Estimates, from a fitted model

For each compound: ML-estimated Poisson's ratio; ML-estimated volume per atom [Å³]; ML-estimated formation enthalpy [eV per atom]
Xe0.2Pb0.8: 0.37, 32.4, -0.08
MoAl2: 0.24, 14.99, -0.29
CBr3: 0.27, 28.8, 0.00
Mg0.78Al0.22B2: 0.18, 9.38, -0.22
Sn0.9Y0.1O1.971: 0.30, 12.01, -2.1
Hf3Ti2C2P3: 0.23, 14.45, -1.3
V5Au2: 0.31, 14.74, -0.06
La0.21Ho2.79NbO7 (C2221, orthorhombic): 0.26, 13.32, -3.6
KTm2Ag3S5: 0.30, 22.3, -1.3
Si6W: 0.18, 14.64, -0.13
SeF6: 0.28, 14.77, -1.6
Hg0.5Mg0.5Te: 0.35, 33.0, -0.57
Ca2Br2O: 0.29, 24.1, -2.8
Nd1.7Lu1.3TaO7: 0.26, 13.67, -3.7
Ba3Li2Zn4Sn4: 0.21, 26.5, -0.51
EuCrNi4 (F-43m, cubic): 0.30, 14.05, -0.15